Os(0001) on TeO2(100) (paratellurite structure); ML-r²SCAN+rVV10 with HSE06 band edges; n-type SBH: 2.25 eV
YTaO4 (−111) (M′-fergusonite structure) with a Pb (111) overlayer; ML-r²SCAN+rVV10 with HSE06 band edges; n-type SBH: 1.48 eV